Surrogate-model predictions

Ti6O(0001)/osmium(10-11) interface
functional: ML-predicted r2SCAN+rVV10
work per unit area to separate the interface into two free surfaces: 6.89 J m-2

tantalum hemicarbide (01-11)/Co2MnSi(110) interface
functional: ML-predicted r2SCAN+rVV10
work per unit area to separate the interface into two free surfaces: 3.83 J m-2

magnesium selenide (100)/Ba4Sb2O(001) interface
functional: ML-predicted r2SCAN+rVV10
work per unit area to separate the interface into two free surfaces: 0.64 J m-2

hexagonal niobium nitride (10-10)/cubic cadmium selenide (110) interface
functional: ML-predicted r2SCAN+rVV10
remark: this method failed a lab check: work of separation
work per unit area to separate the interface into two free surfaces: 0.58 J m-2

hafnium diboride (11-20)/lead(100) interface
functional: ML-predicted r2SCAN+rVV10
work per unit area to separate the interface into two free surfaces: 2.03 J m-2

barium bismuthate (10-1)/copper indium telluride (110) interface
functional: ML-predicted r2SCAN+rVV10
work per unit area to separate the interface into two free surfaces: 1.12 J m-2

ThIr5(0001)/ZrNi3(0001) interface
functional: ML-predicted r2SCAN+rVV10
work per unit area to separate the interface into two free surfaces: 5.4 J m-2

Im-3m Mo(110) on Pnma K2SO4(001)
functional: ML-predicted r2SCAN+rVV10
remark: this method failed a lab check: work of separation
work per unit area to separate the interface into two free surfaces: 0.49 J m-2

yttrium hexaboride (110)/bcc tungsten(110) interface
functional: ML-predicted r2SCAN+rVV10
work per unit area to separate the interface into two free surfaces: 4.16 J m-2

barium triselenide (100)/gallium(II) sulfide (0001) interface
functional: ML-predicted r2SCAN+rVV10
work per unit area to separate the interface into two free surfaces: 0.19 J m-2

I4/m Zr5Te4(110) on Fd-3m ZrW2(100)
functional: ML-predicted r2SCAN+rVV10
work per unit area to separate the interface into two free surfaces: 2.31 J m-2

protactinium(101)/Al6Ge5(10-11) interface
functional: ML-predicted r2SCAN+rVV10
remark: this method failed a lab check: work of separation
work per unit area to separate the interface into two free surfaces: 2.88 J m-2